Learned estimates of DFT results for possibly hypothetical materials (not first-principles results)

[ML-DFT (r2SCAN)] intermetallic Sc6ZnIn3(1 2 0) surface in P2_1/m, No. 11: E_vac − E_F = 3.73 eV
[ML-r2SCAN+U] lithium cobalt oxide Li3CoO3 in P-1, No. 2, (0 0 1) slab: surface energy σ = 0.62 J/m²
[ML-HSE06+SOC] ZnCdSe (Zn fraction 0.5625)/CdMgS (Cd fraction 0.6875) heterojunction (substrate: Zn0.3125Cd0.6875Se(001)) (remark: this method failed a lab check): valence band offset ΔE_v (positive if lower in Cd0.6875Mg0.3125S) = 0.73 eV
[ML-r2SCAN+rVV10 with HSE06 band edges] NaTaO3(010) (orthorhombic perovskite structure)/Ba(110) interface: φ_Bn = -0.11 eV
[ML-r2SCAN+rVV10] amorphous Ge17Si39Te8S36 (at.%) (remark: a learned potential made the glass): mass density = 2.94 g/cm3
[ML-DFT (r2SCAN)] intermetallic La5Ga3Pt2Rh2 in C2/m, No. 12: B_0 = 72 GPa
[ML-DFT (r2SCAN)] V in P6/mmm, dilute Ir solute: heat of solution ΔH_sol from the pure element = -2.04 eV
[ML-DFT (r2SCAN)] lanthanum sesquisulfide (La2S3) in Fddd, No. 70, (0 1 0) slab: r²SCAN adsorption energy of F = -0.35 eV